# Output of a DFT surrogate

formula & space group & system & functional & remark & result \\
\hline
a-Zr0.7Ti0.3O1.71N0.19/4H-SiC & - & - & ML-r²SCAN with hybrid band edges & a learned potential made the glass; this method failed a lab check & electron barrier -0.3 eV \\
BiGa2In(BO3)4 & C2 & neutral v_O defect, O-rich limit & ML-r²SCAN & - & formation energy 5.4 eV \\
Si in Co at 600 K & - & - & ML-r²SCAN & - & free energy of segregation to grain boundaries -0.3 eV \\
GaP/InxAl1−xP (x = 0.0625) interface on a (110) GaAs0.34P0.66 substrate & - & - & ML-HSE06 + SOC & this method failed a lab check & hole barrier from the first layer into the second 0.6 eV \\
Hf2NbCo3Ir3 & P4/mmm & - & ML-r²SCAN & - & phonon-limited resistivity at 300 K 19 μΩ cm \\
In3AsSe3 & Cm & Bi_Se defect & ML-HSE & further charges may be stable & transition level above valence band (0/-1) 0.6 eV \\
amorphous Ge22Si14As5Te55Se4 & - & - & ML-r²SCAN+D3 & a learned potential made the glass & formation energy 0.0 eV/atom \\
amorphous Ge27Ga10Se63 & - & - & ML-r²SCAN+D3 & a learned potential made the glass & formation energy -0.3 eV/atom \\